Q: What does ML-r2SCAN+SOC give for Al1 Ba1 La1 O4 (P2₁/m, monoclinic)?
A: The valence-band spin splitting is 0.00 meV.

Q: What does ML-r2SCAN+rVV10 shifted to the HSE06 gap give for As2 Na2 S6 Zr1 (P-3, trigonal)?
A: The photon energy at which the direct absorption coefficient reaches 10 μm⁻¹ is 2.67 eV.

Task: estimate the ML-r2SCAN+U+rVV10 result for Mo1 Ni3 O6 (C2, monoclinic).
Answer: highest magnetic moment on any atom 1.65 Bohr magnetons

Task: estimate the ML-r2SCAN result for Cu2 Ga1 Hf2 Zn1 (P6mm, hexagonal).
Answer: intensity reflection coefficient at 450 nm 44.5 %

Q: What does ML-r2SCAN give for LaCoRhSi2 (P4/nmm)?
A: The ε2 at 1.5 eV excluding the intraband (Drude) term is 20.6.

Q: What does ML-r2SCAN+rVV10 give for C₂₈H₁₂F₂Cl₂N₄S₁₂ (P-1, triclinic)?
A: The total magnetic moment per atom is 0.001 μ_B/atom.

Task: estimate the ML-r2SCAN result for Er2 O2 Se1 (P-3m1, trigonal).
Answer: average sound velocity 3.19 km s⁻¹

Q: What does ML-r2SCAN+rVV10 give for Ge1 Li2 Se3 (Cmc2₁, orthorhombic)?
A: The energy spacing of the two uppermost valence bands is 0.085 eV.

Task: estimate the ML-r2SCAN result for B2 Cd2 O5 (P-1, triclinic).
Answer: total magnetic moment per atom 0.000 μ_B/atom

Q: What does ML-r2SCAN give for Ni1 O4 Sc2 (Cmcm, orthorhombic)?
A: The constant-volume specific heat (Cv, 298 K) is 0.631 J/g·K.

Task: estimate the ML-r2SCAN result for Ga3 Ta2 Zr3 (P6₃/mcm, hexagonal).
Answer: N(EF) including spin-orbit coupling 0.386 per eV per atom

Q: What does ML-r2SCAN+U give for CoMnSi2O6 (P21/c)?
A: The highest magnetic moment on any atom is 4.2 Bohr magnetons.

Task: estimate the ML-r2SCAN result for Al8 Cu19 Ni6 Rh1 (P6₃mc, hexagonal).
Answer: cohesive energy per atom 4.27 eV atom⁻¹

Q: What does ML-r2SCAN+U give for Mg2FeSbO6 (R3) (at 300 K)?
A: The lattice thermal conductivity is 12.3 W/mK.

Q: What does ML-r2SCAN+rVV10 give for Br3 C1 Tl1 (P2₁/c, monoclinic)?
A: The me* (DOS) is 1.70 m_0.

Q: What does ML-r2SCAN give for Ti2Pd3Pt (Pmmm)?
A: The ratio of bulk modulus to shear modulus is 2.61.

Task: estimate the ML-r2SCAN+U result for La2 Ni11 O19 W1 Zn2 (P2₁/c, monoclinic).
Answer: estimated min. direct gap 2.21 eV

Q: What does ML-r2SCAN give for Cd2 O4 Ti1 (P222, orthorhombic) (300 K)?
A: The wavenumber below which vibrational modes carry 90% of the heat current is 123 cm-1.

Q: What does ML-r2SCAN give for F2 Li1 (Pbca, orthorhombic) (300 K)?
A: The median lifetime of heat-carrying phonons is 1.71 ps.

Q: What does ML-r2SCAN give for Ca1 Pt4 Si12 (Im-3, cubic)?
A: The solar absorptance αs (opaque) is 36.4 %.

Q: What does ML-r2SCAN+rVV10 give for Al2 As1 Mg1 Sb1 Se4 (P3m1, trigonal)?
A: The mean atomic volume is 26.2 Å³/atom.

Task: estimate the ML-r2SCAN result for La1 Rh3 Zn2 (P6/mmm, hexagonal).
Answer: ρλ 13.1 ×10⁻¹⁶ Ω m²

Q: What does ML-r2SCAN+U shifted to the HSE06 gap give for Cr1 Ga1 Mo1 O6 (Pbam, orthorhombic)?
A: The refractive index n (λ = 589 nm) is 2.50.

Q: What does ML-r2SCAN give for CaRhSi (P213)?
A: The real part of the dielectric constant at a wavelength of 633 nm is 0.4.

Q: What does ML-r2SCAN give for Ca1 Gd2 O4 (Pnma, orthorhombic)?
A: The bulk modulus under hydrostatic loading is 106 GPa.

Task: estimate the ML-r2SCAN result for Cr1 Mo1 P1 (Pnma, orthorhombic).
Answer: ε2 at 0.5 eV excluding the intraband (Drude) term 80

Q: What does ML-r2SCAN+rVV10 give for amorphous barium titanium lead oxide (Ti/(Ba+Ti+Pb) = 0.31, Pb/(Ba+Ti+Pb) = 0.03) (remark: a learned potential made the glass)?
A: The average bond length is 2.529 angstrom.

Q: What does ML-r2SCAN give for Ir1 Pd2 Sc3 (Cmmm, orthorhombic)?
A: The elastic modulus c44 is 52.6 GPa.

Q: What does ML-r2SCAN give for Al1 Ga1 La2 Pd4 (P-3m1, trigonal)?
A: The intensity reflection coefficient at 650 nm is 53.9 %.

Task: estimate the ML-r2SCAN result for Bi3 In2 Sn3 Zr10 (P6₃/mcm, hexagonal).
Answer: lowest principal unscreened plasma frequency 1.96 eV

Q: What does ML-r2SCAN give for Cu15 Pd2 Y15 Zn3 (Cmcm, orthorhombic)?
A: The visible light transmittance of a 10 nm film is 39.9 %.

Task: estimate the ML-r2SCAN result for Nb4Ga (Immm).
Answer: Young's modulus 139 GPa